Estimates for ideal, clean interfaces

crystal & functional & W_sep [J m-2] \\
\hline
I4/mcm Zr2Ni(101) on Fm-3m Cu(110) & ML-predicted r2SCAN+rVV10 & 3.66 \\